Estimated by a model fitted to DFT

orthorhombic NiGe(001)/cubic BeS(100) was studied in surrogate r2SCAN+rVV10 (remark: this method failed a lab check: work of separation), where its work of interfacial separation equals 0.9 J m-2.
Within surrogate r2SCAN+rVV10, α-Al(110)/tetragonal YSi2(001) is found to have a work of interfacial separation of 1.9 J m-2.
Within surrogate r2SCAN+rVV10, P6/mmm YB2(11-20) on Pm-3m SrTl(110) is found to have a work of interfacial separation of 2.1 J m-2.
Within surrogate r2SCAN+rVV10, β-BaCu4S3(010)/hexagonal ZnO(10-10) is found to have a work of interfacial separation of 0.8 J m-2.
Pm-3m TiRe(100) on Pnma PdGe(101) was studied in surrogate r2SCAN+rVV10, where its work of interfacial separation equals 3.9 J m-2.
hexagonal ZrNi3(10-11)/NiAs-type RhTe(10-11) was studied in surrogate r2SCAN+rVV10, where its work of interfacial separation equals 3.1 J m-2.
Pa-3 PdSb2(111) on P63/mmc ZrNi3(0001) was studied in surrogate r2SCAN+rVV10, where its work of interfacial separation equals 3 J m-2.
Within surrogate r2SCAN+rVV10, rhombohedral Ni3C(01-12)/fluorite-type NiSi2(111) is found to have a work of interfacial separation of 4.2 J m-2.
tetragonal InGaSb2(001) [zincblende (100)]/orthorhombic Na2PtO2(010) was studied in surrogate r2SCAN+rVV10, where its work of interfacial separation equals 0.9 J m-2.
hexagonal BeO(10-10)/tetragonal Ba3TiS5(001) was studied in surrogate r2SCAN+rVV10, where its work of interfacial separation equals 0.6 J m-2.
tetragonal SrS2(112)/orthorhombic BaZnF4(010) was studied in surrogate r2SCAN+rVV10, where its work of interfacial separation equals 0.9 J m-2.
Within surrogate r2SCAN+rVV10, orthorhombic HfTe5(010)/trigonal La2O3(01-11) (remark: this method failed a lab check: work of separation) is found to have a work of interfacial separation of 0.4 J m-2.
monoclinic Pt3Si(11-1)/cubic LaAlO3(110) was studied in surrogate r2SCAN+rVV10 (remark: this method failed a lab check: work of separation), where its work of interfacial separation equals 1.5 J m-2.
Within surrogate r2SCAN+rVV10, Pm-3m YbPd(110) on Ibam Ba2ZnAs2(010) (remark: this method failed a lab check: work of separation) is found to have a work of interfacial separation of 1 J m-2.
Within surrogate r2SCAN+rVV10, rock-salt PaAs(100)/tetragonal Cu2S(101) (remark: this method failed a lab check: work of separation) is found to have a work of interfacial separation of 1.3 J m-2.
P63/mmc C(0001) on P42/mnm IrO2(100) was studied in surrogate r2SCAN+rVV10, where its work of interfacial separation equals 0.4 J m-2.